Q: What does ML-hybrid DFT (HSE06) give for O_i in strontium tantalum oxide Sr2Ta2O7 in C2/m, No. 12 (remark: further charges may be stable)?
A: The (+/0) donor level above the valence band is 0.8 eV.

Task: estimate the ML-r2SCAN+rVV10 result for Fr4V3B3S13 in Pbca, No. 61 (temperature: 300).
Answer: isotope-pure κph at T = 300 K, averaged over directions (BTE, r2SCAN) 0.5 W m⁻¹ K⁻¹

Task: estimate the ML-r2SCAN+rVV10 result for ML GeS/Sn(101).
Answer: rigid work of separation 0.5 J m⁻²

Q: What does ML-HSE06 with spin–orbit coupling give for AlAs0.75P0.25/Zn0.125Mg0.875S0.25Se0.75 on GaAs0.5P0.5(001) (remark: this method failed a lab check)?
A: The conduction band offset Ec(Zn0.125Mg0.875S0.25Se0.75) − Ec(AlAs0.75P0.25) is 0.2 eV.

Task: estimate the ML-DFT (r2SCAN) result for the V-Mo-Ru compound V3MoRu2 in Cmmm, No. 65.
Answer: heat of formation -0.3 eV per atom

Task: estimate the ML-DFT (r2SCAN) result for a (112)-oriented surface of Y-Mn-Pt-Ga compound Y6Mn3Pt7Ga2 in C2/m, No. 12.
Answer: surface energy γ 1.4 J m⁻²

Q: What does ML-hybrid DFT (HSE06) give for glassy As20Te73Se7 (remark: a learned potential made the glass)?
A: The predicted E_gap (excl. tail states) is 1.2 eV.

Q: What does ML-HSE06 with spin–orbit coupling give for the interface of In0.25Al0.5625Ga0.1875As with GaP, strained to GaAs (001) (remark: this method failed a lab check)?
A: The valence band offset Ev(In0.25Al0.5625Ga0.1875As) − Ev(GaP) is 0.1 eV.

Task: estimate the ML-r2SCAN+rVV10 result for C9H20N4 in Ibam, No. 72.
Answer: hole effective mass mp* 6 m0

Task: estimate the ML-DFT (r2SCAN) result for Rb2YReN4 in Pc.
Answer: bulk modulus K 45 GPa

Task: estimate the ML model of a dielectric-dependent hybrid with spin–orbit coupling result for the interface of β-Al1.25In0.5Ga0.25O3 with β-AlIn0.5Ga0.5O3, strained to β-Al0.5In0.5GaO3 (010) (remark: this method failed a lab check).
Answer: valence band offset Ev(β-Al1.25In0.5Ga0.25O3) − Ev(β-AlIn0.5Ga0.5O3) -0.1 eV

Task: estimate the ML-DFT (r2SCAN) result for Nd5GaGe2O13 in P21/m, No. 11.
Answer: G 54 GPa

Q: What does ML-DFT (r2SCAN) give for the hafnium molybdenum oxide Hf15MoO32 in P1, No. 1?
A: The heat of formation is -3.7 eV per atom.

Q: What does ML-r2SCAN0 give for Cs16Pb3W7C3O38 in Pm, No. 6?
A: The predicted VBM–CBM gap is 5.3 eV.

Task: estimate the ML-r2SCAN+rVV10 result for the rubidium lithium selenide Rb3Li5Se5 in C2221, No. 20.
Answer: predicted VBM–CBM gap 1.6 eV

Task: estimate the ML-DFT (r2SCAN) result for Ba2Mg4P3N9 in P-1, No. 2.
Answer: static εr 13

Task: estimate the ML-DFT (r2SCAN) result for a (010)-oriented surface of Li2Er2B2TeO10 in P21/c, No. 14.
Answer: surface energy γ 0.9 J m⁻²

Q: What does ML-DFT (r2SCAN) give for K2S3 in Fdd2?
A: The high-frequency dielectric constant is 3.6.

Q: What does ML-r2SCAN+rVV10 give for a (112)-oriented surface of Nd-Mn-In compound NdMn2In2 in P4/nmm, No. 129?
A: The surface energy γ is 1.2 J m⁻².

Task: estimate the ML-DFT (r2SCAN) result for the (01-18) surface of CaY4Sb3Se3 in R3m.
Answer: surface energy γ 0.6 J m⁻²

Task: estimate the ML-r2SCAN+rVV10 with HSE06 band edges result for the CuZn(110)/YOF(0001) interface.
Answer: Schottky barrier to the conduction band 3.2 eV

Task: estimate the ML-DFT (r2SCAN) result for Ti3Ru3AsP2 in P3.
Answer: average linear thermal expansivity at T = 300 K 8 ppm/K

Q: What does ML-DFT (r2SCAN) give for NbRh3 on AlSb(001)?
A: The areal energy density of the interface is 0.1 J m⁻².

Task: estimate the ML-hybrid DFT (HSE06) result for LaZnGa2ScP4O in P3m1, No. 156.
Answer: predicted VBM–CBM gap 1.2 eV

Q: What does ML-r2SCAN with hybrid band edges give for the a-Ho0.8Si0.2O1.37N0.15/GaN insulator-semiconductor interface (remark: a learned potential made the glass; this method failed a lab check; 4f levels left out)?
A: The CBO (barrier for electrons) is 1.8 eV.

Task: estimate the ML-r2SCAN+rVV10 result for CsKTlBr3Cl2 in C2.
Answer: effective mass of electrons 0.9 m0

Task: estimate the ML-DFT (r2SCAN) result for ZrCdAl2As4 in I-4.
Answer: r2SCAN high-frequency relative permittivity 10

Q: What does ML-r2SCAN+rVV10 give for the Os(0001)/WSi-terminated W5Si3(110) interface (remark: this method failed a lab check)?
A: The W_sep is 5.4 J m⁻².

Q: What does ML-r2SCAN+rVV10 give for the V(110)/BaSO4(100) interface (remark: this method failed a lab check)?
A: The W_sep is 1.0 J m⁻².

Task: estimate the ML-r2SCAN with hybrid band edges result for the a-Zr0.5Sn0.5O1.22N0.52/GaN insulator-semiconductor interface (remark: a learned potential made the glass; this method failed a lab check).
Answer: CBO (barrier for electrons) -0.2 eV

Task: estimate the ML-DFT (r2SCAN) result for Hf5Ge3 on 6H-SiC(0001).
Answer: areal energy density of the interface 1.8 J m⁻²

Task: estimate the ML-hybrid DFT (HSE06) result for Li_Be in beryllium sulfide BeS in F-43m, No. 216 (remark: further charges may be stable).
Answer: (0/-) acceptor level above the valence band 0.5 eV